largely disordered BaZr/a-HfO₂ gate stack; ML-r2SCAN (remark: a learned potential made the glass; this method failed a lab check); effective work function 3.3 eV
Zr3Nb on amorphous SiO2; ML-r2SCAN (remark: a learned potential made the glass; this method failed a lab check); effective work function 3.7 eV
W₃Ta/a-Al₂O₃ gate stack, with 2 O/nm² at the interface; ML-r2SCAN (remark: a learned potential made the glass; this method failed a lab check); effective work function 4.2 eV
TiZr/a-Al₂O₃ gate stack, with 7 O/nm² at the interface; ML-r2SCAN (remark: a learned potential made the glass; this method failed a lab check); effective work function 3.5 eV
largely disordered NbTl on amorphous HfSiO4; ML-r2SCAN (remark: a learned potential made the glass; this method failed a lab check); effective work function 4.2 eV
FeOs/a-Al₂O₃ gate stack; ML-r2SCAN (remark: a learned potential made the glass; this method failed a lab check); effective work function 4.6 eV
crystalline HfZrN₂/a-SiO₂ gate stack; ML-r2SCAN (remark: a learned potential made the glass; this method failed a lab check); effective work function 4.5 eV
Nb₃Re/a-ZrO₂ gate stack; ML-r2SCAN (remark: a learned potential made the glass; this method failed a lab check); effective work function 3.9 eV